Within ML-r2SCAN+rVV10 with HSE06 band edges, Fm-3m NbN(100) on a P63/mmc GaSe(0001) substrate (remark: this method failed a lab check) is found to have an electron barrier of 0.1 eV.
Fm-3m LaSb(100) on a R-3m RbLaO2(0001) substrate was studied in ML-r2SCAN+rVV10 with HSE06 band edges (remark: this method failed a lab check), where its electron barrier equals 4.2 eV.